Estimated by a model fitted to DFT

wurtzite BeO, Ta in place of one Be atom beside Se on the O site by ML-estimated HSE06 (remark: shallow levels aren't counted) -> ε(+2/+1) measured down from the conduction band edge 5.59 eV
hafnon (HfSiO4), Be_Hf-Si_i complex by ML-estimated HSE06 (remark: shallow levels aren't counted) -> 0/-2 thermodynamic level below the CBM 1.35 eV
monoclinic Ga2O3, Fe_Ga-Si_Ga pair by surrogate HSE06 (remark: shallow levels aren't counted) -> energy of the +2/+1 transition below the conduction band bottom 3.79 eV
4H-SiC [P63mc], vacancy left by a missing C atom directly beside substitutional P on the C site by estimated HSE06 (remark: shallow levels aren't counted) -> distance of the +1/0 level below the conduction band 1.08 eV